Estimates, from a fitted model

For each compound: ML-estimated average volume per atom [Å³]; ML-estimated polycrystalline bulk modulus [GPa]; ML-estimated formation enthalpy [eV/atom]; ML-estimated Debye temperature Θ_D [K]; ML-estimated highest phonon frequency [cm^-1]
Mn$_{3}$Zn$_{3}$H$_{4}$S$_{3}$O$_{20}$ 10.7, 60, -1.6, 400, 2400
RbAsH$_{3}$O$_{3}$F 13.7, 19.3, -1.5, 250, 2200
Rb$_{2}$Li$_{2}$Mo$_{3}$Ag$_{3}$Br$_{19}$ 29, 16.1, -1.0, 130, 310
Ca$_{2}$YTeI$_{6}$ 40, 15.3, -1.7, 140, 220
Dy$_{2}$TaCrO$_{7}$ 11.9, 186, -3.4, 470, 810
Al$_{0.25}$In$_{0.75}$ 24, 46.8, -0.01, 150, 180
YSnPt$_{2}$ 19.8, 136, -1.0, 240, 190
strontium hexafluorogermanate (SrGeF$_{6}$) 13.2, 30.1, -3.3, 290, 640
CaLaNiO$_{4}$ 12.4, 138, -2.7, 430, 650
Zr$_{2}$Pd$_{0.6}$Pt$_{2.4}$ 17.5, 190, -1.1, 240, 230
As$_{6}$H$_{5}$O$_{2}$NS$_{3}$ 17.0, 16.1, -0.32, 210, 2000
Ca$_{5}$B$_{3}$ClO$_{9}$ 13.1, 88, -3.2, 490, 1400
Ag$_{1.5}$Ba$_{6}$Sn$_{5.5}$O$_{16}$ 15.3, 122, -2.3, 370, 670
V$_{4}$BiH$_{4}$O$_{4}$ 10.0, 82, -1.4, 370, 1600
NbIF$_{8}$ 16.4, 12.7, -2.4, 190, 770
NaCdF$_{3}$ [Pnma, no. 62] 13.6, 56, -2.6, 330, 470
WSeN2Cl2O 21, 14.8, -0.48, 160, 1500
SI 35, 9.1, 0.05, 120, 400
I11B11H2C [P-1] 25, 14.7, -0.13, 150, 2200
CeMg2Au 23, 58, -0.49, 210, 250
LaHfNbBi2O9 13.8, 105, -2.7, 350, 830
Cs$_{0.02}$Rb$_{0.98}$I 50, 11.2, -1.7, 110, 78
Pr$_{2}$SrAl$_{2}$O$_{7}$ 11.8, 165, -3.6, 570, 730
Co0.05Hf0.95 22, 103, -0.11, 180, 180